Estimates, from a fitted model

For each compound: ML-estimated static dielectric constant; ML-estimated bandgap [eV]; ML-estimated thermal conductivity [W/(m K)]
KBr3 = 6.8, 2.47, 0.57
TlI0.96Cl0.04 = 24.3, 2.69, 0.427
Co2GePt2O8 = 10.6, 1.98, 6.1
sodium molybdenum silver oxide Na0.27MoAg1.73O4 = 9.9, 3.05, 0.78
cesium potassium fluoride Cs0.3K0.7F = 6.4, 10.19, 1.74
Ba5NdO13TaTi2 = 38.2, 3.59, 1.21
aluminum gallium nitride Al0.91Ga0.09N (P6_3mc, No. 186) = 9.3, 5.72, 30.9
Sc2Fe2Si3Pb3O18 = 14.1, 2.26, 2.98
calcium terbium hydride CaTbH5 = 15.0, 2.74, 3.89
magnesium yttrium oxide Mg4Y6O13 = 15.4, 5.84, 4.14
K2CuGeO4 = 7.1, 2.62, 2.61
Rb2CeSiSbP2 = 13.2, 1.16, 1.06
CaAlAsO5 = 11.4, 5.64, 4.37
scandium gallium dysprosium oxide ScGaDy2O6 = 15.9, 5.37, 3.37
BaSbO2As = 17.6, 1.62, 1.67
AlZn2SbO6 = 13.7, 4.19, 5.2